Surrogate-model predictions

Calculations on CuAu₃(100) (Pm-3m) on top of W(100) (Pm-3n) with surrogate r2SCAN+rVV10 yield a work per unit area to separate the interface into two free surfaces of 4.18 J/m2. Calculations on TaNi₃(010) (Pmmn) on top of ZrGe(110) (Pnma) with surrogate r2SCAN+rVV10 yield a work per unit area to separate the interface into two free surfaces of 3.74 J/m2. With surrogate r2SCAN+rVV10, we obtain for Ti₃InN(111) (Pm-3m) on top of B₁₃C₂(01-12) (R-3m) a work per unit area to separate the interface into two free surfaces of 4.87 J/m2. Calculations on Im-3m W(100) on R-3m NaLuS2(10-14) with surrogate r2SCAN+rVV10 (remark: this method failed a lab check: work of separation) yield a work per unit area to separate the interface into two free surfaces of 1.57 J/m2. Calculations on F-43m GaP(110) on P4/nmm LaCuOS(001) with surrogate r2SCAN+rVV10 yield a work per unit area to separate the interface into two free surfaces of 0.98 J/m2. Calculations on PbF₂(111) (Fm-3m) on top of SrZn₂P₂(0001) (P-3m1) with surrogate r2SCAN+rVV10 yield a work per unit area to separate the interface into two free surfaces of 0.93 J/m2. Calculations on YH₂(111) (Fm-3m) on top of Cu₃TaS₄(110) (P-43m) with surrogate r2SCAN+rVV10 (remark: this method failed a lab check: work of separation) yield a work per unit area to separate the interface into two free surfaces of 1.02 J/m2. Calculations on LaPd₃(111) (Pm-3m) on top of Bi₂O₂Te(112) (I4/mmm) with surrogate r2SCAN+rVV10 (remark: this method failed a lab check: work of separation) yield a work per unit area to separate the interface into two free surfaces of 1.81 J/m2. With surrogate r2SCAN+rVV10, we obtain for P42/mnm Ti2N(210) on P-3m1 Ta2C(01-11) a work per unit area to separate the interface into two free surfaces of 5.1 J/m2. Calculations on HfGeTe₄(010) (Cmc2₁) on top of InGaP₂(112) (P-4m2) [zincblende (110)] with surrogate r2SCAN+rVV10 yield a work per unit area to separate the interface into two free surfaces of 0.33 J/m2. Calculations on the AgMg(110)–MgTiO₃(10−14) interface with surrogate r2SCAN+rVV10 (remark: this method failed a lab check: a work of adhesion's change between two substrates) yield a reversible work per unit area to separate the interface into two free surfaces of 0.82 J/m2. Calculations on MgGeP₂(110) (I-42d) on top of Mg₂Ge(110) (Fm-3m) with surrogate r2SCAN+rVV10 yield a work per unit area to separate the interface into two free surfaces of 1.27 J/m2. With surrogate r2SCAN+rVV10, we obtain for PtGe(001) (Pnma) on top of Mo₂N(001) (I4₁/amd) a work per unit area to separate the interface into two free surfaces of 2.49 J/m2. Calculations on Fm-3m ScSe(100) on P-6m2 WC(10-10) with surrogate r2SCAN+rVV10 yield a work per unit area to separate the interface into two free surfaces of 2.67 J/m2. With surrogate r2SCAN+rVV10, we obtain for Nb₂B₃(010) (Cmcm) on top of Ta₂N(10-10) (P-31m) a work per unit area to separate the interface into two free surfaces of 3.99 J/m2. Calculations on CoSn₂(101) (I4/mcm) on top of IrO₂(110) (P4₂/mnm) with surrogate r2SCAN+rVV10 yield a work per unit area to separate the interface into two free surfaces of 2.08 J/m2. With surrogate r2SCAN+rVV10, we obtain for Pm-3n V3Ge(111) on Fd-3m ScNi2(100) a work per unit area to separate the interface into two free surfaces of 4.03 J/m2. Calculations on Pm-3m UO3(110) on P-3m1 Ba3MgNb2O9(10-12) with surrogate r2SCAN+rVV10 yield a work per unit area to separate the interface into two free surfaces of 1.94 J/m2. Calculations on Nb(100) (Im-3m) on top of TeO₂(101) (P4₁2₁2) with surrogate r2SCAN+rVV10 (remark: this method failed a lab check: work of separation) yield a work per unit area to separate the interface into two free surfaces of 3.59 J/m2. With surrogate r2SCAN+rVV10, we obtain for Pbcn W2C(010) on Pm-3m VRh3(111) a work per unit area to separate the interface into two free surfaces of 5.22 J/m2. Calculations on P42/mnm IrO2(110) on P42/mnm CoGa3(001) with surrogate r2SCAN+rVV10 yield a work per unit area to separate the interface into two free surfaces of 2.91 J/m2. Calculations on P63/mmc Cd(0001) on F-43m BeS(111)B with surrogate r2SCAN+rVV10 (remark: this method failed a lab check: work of separation) yield a work per unit area to separate the interface into two free surfaces of 0.63 J/m2. With surrogate r2SCAN+rVV10, we obtain for TmAu(100) (Pm-3m) on top of RbO(013) (Immm) (remark: this method failed a lab check: work of separation) a work per unit area to separate the interface into two free surfaces of 0.55 J/m2. Calculations on Co₂FeAl(111) (Fm-3m) on top of Nb(100) (Im-3m) with surrogate r2SCAN+rVV10 yield a work per unit area to separate the interface into two free surfaces of 5.05 J/m2. With surrogate r2SCAN+rVV10, we obtain for the Ir(111)–YSi(010) interface (remark: this method has passed no lab check, and failed one on pairs that react) a reversible work per unit area to separate the interface into two free surfaces of 3.5 J/m2. Calculations on ThP(100) (Fm-3m) on top of MnAs(10-10) (P6₃/mmc) with surrogate r2SCAN+rVV10 yield a work per unit area to separate the interface into two free surfaces of 1.27 J/m2. With surrogate r2SCAN+rVV10, we obtain for GeSe(001) (Pnma) on top of ZnSb(100) (Pbca) a work per unit area to separate the interface into two free surfaces of 0.31 J/m2. With surrogate r2SCAN+rVV10, we obtain for YPt₃(110) (Pm-3m) on top of Ag(110) (Fm-3m) a work per unit area to separate the interface into two free surfaces of 3.57 J/m2. Calculations on Pm-3m PdCu3(100) on Fm-3m Cu(110) with surrogate r2SCAN+rVV10 yield a work per unit area to separate the interface into two free surfaces of 3.28 J/m2. With surrogate r2SCAN+rVV10, we obtain for Pm-3m PbTiO3(100) on Amm2 BaTiO3(010) a work per unit area to separate the interface into two free surfaces of 1.45 J/m2. With surrogate r2SCAN+rVV10, we obtain for Tl₂O(0001) (R-3m) on top of AlGaN₂(010) (Pmc2₁) [wurtzite (10-10)] a work per unit area to separate the interface into two free surfaces of 0.68 J/m2. With surrogate r2SCAN+rVV10, we obtain for the Al₃Sc(111)–LiGaO₂(100) interface (remark: this method failed a lab check: a work of adhesion's change between two substrates) a reversible work per unit area to separate the interface into two free surfaces of 2.36 J/m2.